Approximate values from a learned model for materials that may not exist.

With ML-DFT (r2SCAN), we obtain for ordered BaZr0.5Ti0.5S3 (R-3m, rhombohedral) a ΔEf of -1.99 eV/atom.
Calculations on the junction between GaN and Mg0.1875Cd0.1875Zn0.625O (substrate: GaN(0001)) with ML-HSE06 + spin-orbit coupling (remark: this method failed a lab check) yield a conduction band step from the first layer to the second layer of -0.59 eV.
With ML-r²SCAN with HSE06 band edges, we obtain for a fluorine-site vacancy in neodymium oxide fluoride (NdOF) (P-62m, hexagonal) (remark: further charges may be stable; 4f levels left out) a (+1/0) CTL above the VBM of 4.43 eV.
Calculations on LaNa3As2 (P-3m1, trigonal) with ML-hybrid DFT (HSE06) yield a high-frequency dielectric constant of 8.8.
Calculations on the Zr2Ga/GaAs(110) metal-semiconductor junction with ML-r²SCAN with HSE06 band edges (remark: this method failed a lab check) yield an electron Schottky barrier of 0.47 eV.
Calculations on In2Ba5Se8 (Cmce, orthorhombic) with ML-r²SCAN+rVV10 yield a CBM effective mass of 0.41 mₑ.
With ML-DFT (r2SCAN), we obtain for a neutral oxygen-site vacancy in strontium tin oxide (SrSnO3) (C2/c, monoclinic) (O-rich) an E_f of 3.78 eV.
Calculations on melt-quenched amorphous Ba22.4Ti12.6B5.4Si4.5O36.4N18.8 with ML-r²SCAN+rVV10 (remark: a learned potential made the glass) yield a dens. of 4.62 g/cm3.
With ML-DFT (r2SCAN), we obtain for a film of MgTi on a-Al2O3 (remark: a learned potential made the glass) an unrelaxed W_sep of 1.92 J m⁻².
Calculations on the dilute limit of Sc doping in elemental silicon (Si) (I4_1/amd, tetragonal) with ML-DFT (r2SCAN) yield an impurity solution energy relative to its pure element of -0.14 eV.
Calculations on the BaGe/Si(111) metal-semiconductor junction, with Ir segregated at the interface with ML-r²SCAN with HSE06 band edges (remark: this method failed a lab check) yield an electron Schottky barrier of 0.63 eV.
With ML-r²SCAN+U, we obtain for Hg2Cu(SO4)2(TeO3)2 (P-1) a B0 of 35.3 GPa.
Calculations on a film of crystalline PtMo on a-HfO2, with 7 interfacial O atoms per nm² with ML-DFT (r2SCAN) (remark: a learned potential made the glass) yield an unrelaxed W_sep of 2.73 J m⁻².
With ML-r²SCAN+rVV10, we obtain for amorphous B53Si43Sr4 oxide (remark: a learned potential made the glass) an energy of formation of -2.77 eV/atom.
With ML-DFT (r2SCAN), we obtain for melt-quenched amorphous Al-Ge-Ta-O (cation ratio Al:Ge:Ta = 47:44:9) (remark: a learned potential made the glass) a ΔEf of -2.63 eV/atom.
Calculations on Pd11Fe4V2Y (P4/mmm, tetragonal) with ML-DFT (r2SCAN) yield a bare plasma frequency ωpl of 3.26 eV.